amorphous Si76La15Zn9 oxide was studied in ML-r2SCAN+rVV10 (remark: a learned potential made the glass), where its density (d) equals 3.15 g cm⁻³.

Within ML-DFT-r2SCAN, amorphous Co71Ta20Sc9 (remark: a learned potential made the glass) is found to have a density (d) of 10.41 g cm⁻³.

glassy Zr-Ge-Ga-Mg-O (cation ratio Zr:Ge:Ga:Mg = 50:23:21:6) was studied in ML-r2SCAN+rVV10 (remark: a learned potential made the glass), where its density (d) equals 5.04 g cm⁻³.

Within ML-r2SCAN+rVV10, glassy Hf-Sc-Zr-Y-O (cation ratio Hf:Sc:Zr:Y = 40:28:22:10) (remark: a learned potential made the glass) is found to have a density (d) of 6.76 g cm⁻³.

glassy Al-Hf-La-Zr-O (cation ratio Al:Hf:La:Zr = 44:26:22:8) was studied in ML-r2SCAN+rVV10 (remark: a learned potential made the glass), where its density (d) equals 5.96 g cm⁻³.

amorphous Hf61Al34Zn5 oxide was studied in ML-r2SCAN+rVV10 (remark: a learned potential made the glass), where its density (d) equals 7.66 g cm⁻³.

glassy Ta-Pb-Hf-Te-O (cation ratio Ta:Pb:Hf:Te = 32:28:20:20) was studied in ML-r2SCAN+rVV10 (remark: a learned potential made the glass), where its density (d) equals 7.64 g cm⁻³.

glassy Si37.8Mg3.3O18.8N40 was studied in ML-r2SCAN+rVV10 (remark: a learned potential made the glass), where its density (d) equals 2.88 g cm⁻³.

Within ML-r2SCAN+rVV10, amorphous Se82Si18 oxide (remark: a learned potential made the glass) is found to have a density (d) of 3.91 g cm⁻³.

Within ML-r2SCAN+rVV10, glassy Si26.1Y11.2O50.2N12.5 (remark: a learned potential made the glass) is found to have a density (d) of 3.44 g cm⁻³.

glassy Si35.3Zr4.8O19.2N40.7 was studied in ML-r2SCAN+rVV10 (remark: a learned potential made the glass), where its density (d) equals 3.24 g cm⁻³.

Within ML-r2SCAN+rVV10, glassy Se3S2 (remark: a learned potential made the glass) is found to have a density (d) of 3.36 g cm⁻³.